{"formula": "ordered In0.5Ga0.5As", "sg": "I-42d, no. 122", "case": "point defect H_{i}", "xc": "ML-HSE06", "remark": "further charges may be stable", "transition level below conduction band (+1/0) [eV]": 0.01}
{"formula": "Mg3ZrO5", "sg": "Cmcm, no. 63", "case": "point defect Zr_{i}", "xc": "ML-r2SCAN with HSE06 band edges", "remark": "further charges may be stable", "transition level below conduction band (+1/0) [eV]": 0.56}
{"formula": "chalcopyrite MgSnP2", "case": "Sm-on-Mg substitution", "xc": "ML-r2SCAN+rVV10 with HSE06 band edges", "remark": "further charges may be stable; 4f levels left out", "transition level below conduction band (+1/0) [eV]": 0.11}
{"formula": "MgSe", "sg": "Fm-3m", "case": "Zn on Mg's site", "xc": "ML-r2SCAN with HSE06 band edges", "remark": "further charges may be stable", "transition level below conduction band (+1/0) [eV]": 2.64}
{"formula": "CdZrAs2", "sg": "I-42d, no. 122", "case": "point defect Zr_{As}", "xc": "ML-HSE06", "remark": "further charges may be stable", "transition level below conduction band (+1/0) [eV]": 0.70}
{"formula": "Rb2AgNbS4", "sg": "Fddd, no. 70", "case": "point defect Ru_{Nb}", "xc": "ML-HSE06", "remark": "further charges may be stable", "transition level below conduction band (+1/0) [eV]": 2.23}
{"formula": "Ca2SiO4 (calcium orthosilicate)", "sg": "Pnma, no. 62", "case": "point defect O_{i}", "xc": "ML-r2SCAN with HSE06 band edges", "remark": "further charges may be stable", "transition level below conduction band (+1/0) [eV]": 5.00}
{"formula": "Ca3SiO", "sg": "Imma, no. 74", "case": "point defect Br_{O}", "xc": "ML-HSE06", "remark": "further charges may be stable", "transition level below conduction band (+1/0) [eV]": 0.00}
{"formula": "CH10AlFN2O6P2", "sg": "Cmcm, no. 63", "case": "point defect S_{F}", "xc": "ML-HSE06", "remark": "further charges may be stable", "transition level below conduction band (+1/0) [eV]": 5.40}
{"formula": "NaCe3GeS7", "sg": "P63, no. 173", "case": "point defect S_{i}", "xc": "ML-r2SCAN with HSE06 band edges", "remark": "further charges may be stable", "transition level below conduction band (+1/0) [eV]": 2.12}
{"formula": "ScVO4 (scandium orthovanadate)", "sg": "P21/c, no. 14", "case": "point defect Mo_{V}", "xc": "ML-HSE06", "remark": "further charges may be stable", "transition level below conduction band (+1/0) [eV]": 0.68}
{"formula": "MgSO4·11H2O", "sg": "P-1", "case": "interstitial Mg", "xc": "ML-HSE06", "remark": "further charges may be stable", "transition level below conduction band (+1/0) [eV]": 1.71}